Values estimated by a neural network for possibly hypothetical materials:

1. cubic HfV2O7 (Pa-3, No. 205), Rh on the O site: ML-HSE (remark: further charges may be stable) transition level above valence band (+1/0) 2.86 eV
2. Tl2Ga2Rh3O10 (P31m, No. 157), neutral O vacancy, at the O-rich extreme: ML-r²SCAN formation energy 1.82 eV
3. Ra2InF7 (Pna21): ML-r²SCAN formation energy -3.59 eV per atom
4. P213 CoSi(110) on P21/c SrNb2O6(010): ML-r2SCAN+rVV10 with HSE06 band edges (remark: this method failed a lab check) electron barrier 0.45 eV
5. Fe2TiIn (Fm-3m, No. 225), (221) slab: ML-r²SCAN surface energy 1.56 J/m²
6. MgV(BO3)2 (P-1): ML-r2SCAN+U hole mass 8.4 m_e
7. GeSb2S4 (Pbam), (010) surface, from the bulk band edges: ML-HSE ionization potential 5.48 eV
8. GaAs0.0625Sb0.9375/In0.5625Al0.4375As0.5625Sb0.4375 on GaSb(110): ML-HSE06 + spin-orbit coupling (remark: this method failed a lab check) electron barrier from the first layer into the second -0.08 eV
9. Mg2Cd5InSi2 (P4/mbm): ML-r²SCAN plasma frequency 5.16 eV
10. ZnTe(110) (F-43m)/LuN(100) (Fm-3m) heterojunction: ML-r2SCAN+rVV10 with HSE06 band edges valence offset (film less substrate) -0.13 eV
11. ML BiOI/Ca2N interface: ML-r2SCAN+rVV10 with HSE06 band edges (remark: this method failed a lab check) electron barrier -0.73 eV
12. Y2AlGaO6 (R3m, No. 160): ML-HSE electronic permittivity 3.76
13. K3LiPu2ZrSe8 (I-4, No. 82): ML-r2SCAN+rVV10 hole mass 1.71 m_e
14. melt-quenched amorphous Ta0.5Si0.32Ti0.18OxNy (N/(N+O) = 0.4): ML-r²SCAN (remark: a learned potential made the glass) estimated gap with tail states 2.19 eV
15. SiGe(110) covered by IrSn2: ML-r²SCAN interface energy 0.71 J/m²
16. Al2Cr2Ag2Se6S (Cc, No. 9): ML-r²SCAN mean lattice thermal conductivity with one isotope of each element at 300 K by the Boltzmann equation in r2SCAN 1.25 W/(m K)